Surrogate-model predictions

HfO2, -1 state of Re_Hf–V_Hf pair, polar orthorhombic by ML-r2SCAN => migration barrier 3.03 eV
fluorite CaF2, Sb_Ca–V_Ca pair, q = +1 by ML-estimated HSE06 => migration barrier 2.76 eV
GeO2 (P3121), mobile interstitial Cr with charge +1, α-quartz by ML-estimated r2SCAN => kinetic barrier to long-range diffusion 0.37 eV
ZnSe (F-43m), Sc_Zn–V_Zn complex with charge -1, zinc-blende by ML-predicted HSE06 => migration energy 1.43 eV
bixbyite In2O3, +1 state of the I interstitial by ML-predicted HSE06 => migration enthalpy 1.23 eV
tetragonal ZrO2, Te in interstitial configuration in charge state +2 by ML-HSE06 => diffusion barrier 1.73 eV
zinc-blende AlAs, Ge interstitial carrying total charge 0 by ML-predicted r2SCAN => diffusion barrier 0.91 eV
fcc Pt, As_Pt + V_Pt complex by ML-predicted r2SCAN => activation energy for migration 0.8 eV